GaSb₀.₀₆₂₅As₀.₉₃₇₅–GaP₀.₈₁₂₅As₀.₁₈₇₅ heterointerface on Ge(110)
functional: ML-HSE06 + SOC
remark: this method failed a lab check
band offset VBM(GaAs₀.₉₃₇₅Sb₀.₀₆₂₅) − VBM(GaAs₀.₁₈₇₅P₀.₈₁₂₅): 0.37 eV

monoclinic V₄CrAl intermetallic (C2/m)
functional: ML-r2SCAN meta-GGA
predicted E_gap: 0.00 eV